Formula & Symmetry & System & Functional & HSE06 adsorption energy of O [eV] \\
\hline
Zr6U8Nb12P3C14 & P-6m2 & (10-10) surface & an ML model of the study of adsorption in HSE06 (starting from r2SCAN's structures) & -2.9 \\